# Approximate values from a learned model for materials that may not exist (not first-principles results)

ML-r2SCAN predicts that NbAsO₅ (C2/c) has a static dielectric constant κ of 28.4.

ML-r2SCAN and r2SCAN+rVV10 gives KSnAs (P6₃mc) a static dielectric constant κ of 11.4.

ML-r2SCAN+U and HSE06 gives Fe₄Ti₂O₉ (P1) a static dielectric constant κ of 23.8.

ML-r2SCAN and r2SCAN+rVV10 gives K2Te2 (Pbam) a static dielectric constant κ of 8.8.

ML-r2SCANh predicts that Ba₂SiTa₂SO₁₂ (P3̄m1) has a static dielectric constant κ of 14.2.

ML-HSE06 gives FeGa₂O₄ (I4̄) a static dielectric constant κ of 8.3.

ML-r2SCAN gives SrCaCu₇B₇S₉O₇ (Cc) a static dielectric constant κ of 9.0.

ML-r2SCAN and r2SCAN+rVV10 predicts that CsSrBr3 (Pm-3m) has a static dielectric constant κ of 9.8.

ML-r2SCANh gives CaLa₇CeDy₇O₂₄ (Imm2) a static dielectric constant κ of 18.8.

ML-r2SCAN predicts that Sr₂Mg₃S₅ (C2/m) has a static dielectric constant κ of 16.8.

ML-r2SCAN and r2SCAN+rVV10 predicts that Ca₄MgS₅ (R3̄m) has a static dielectric constant κ of 11.4.

ML-r2SCAN and r2SCAN+rVV10 predicts that SnGeSe₄ (Cmc2₁) has a static dielectric constant κ of 12.9.

ML-HSEsol gives Ge₂TeS (Pm) a static dielectric constant κ of 51.8.

ML-r2SCAN+rVV10 gives Mg₃BiSb₅ (P4₂/mnm) a static dielectric constant κ of 19.6.

ML-r2SCAN gives YBi(SbO₄)₂ (I4̄m2) a static dielectric constant κ of 18.5.

ML-r2SCAN+U and HSE06 predicts that NiBi₂O₄ (P4₂/mbc) has a static dielectric constant κ of 13.7.

ML-r2SCAN gives Ta₄NiPd₃O₁₄ (P1̄) a static dielectric constant κ of 26.9.

ML-r2SCAN+U and HSE06 predicts that Na₂Sr₃UAlCo₃O₁₄ (R3m) has a static dielectric constant κ of 24.5.

ML-r2SCAN gives RhSbO₄ (I4₁md) a static dielectric constant κ of 11.9.

ML-r2SCAN+U+rVV10 and HSE06 predicts that FeCl₂ (C2/m) has a static dielectric constant κ of 6.10.

ML-r2SCAN+U and HSE06 predicts that CoCrB3O7 (Cmme) has a static dielectric constant κ of 8.7.

ML-r2SCAN and r2SCAN+rVV10 predicts that Ba₂Be₄Si₃O₁₂ (P1̄) has a static dielectric constant κ of 8.5.

ML-r2SCAN and r2SCAN+rVV10 gives Ga₅Al₅Sb₈As₂ (P6₃/mmc) a static dielectric constant κ of 13.4.

ML-r2SCAN gives Mn6SnO8 (Fm-3m) a static dielectric constant κ of 14.4.

ML-r2SCAN, with HSE06's ε∞ gives Y₂GaSbO₇ (Imma) a static dielectric constant κ of 18.7.

ML-r2SCAN predicts that Zn2PtGeN4 (Pmn21) has a static dielectric constant κ of 13.8.

ML-r2SCAN predicts that LiMg₂Ge₂SbP₆ (Cm) has a static dielectric constant κ of 11.1.

ML-r2SCAN gives Li7La7Mg2GeS18 (P21/c) a static dielectric constant κ of 19.5.

ML-r2SCAN+rVV10 and HSE06 gives PdIn₂SiSe₆ (P1) a static dielectric constant κ of 11.4.

ML-r2SCAN+U and HSE06 predicts that BaFe₃(PO₄)₃ (Imma) has a static dielectric constant κ of 9.7.

ML-r2SCAN+U and HSE06 gives AsB2 (Pnma) a static dielectric constant κ of 8.6.

ML-r2SCAN+U and HSE06 predicts that TlCoInF₆ (P3̄1c) has a static dielectric constant κ of 8.6.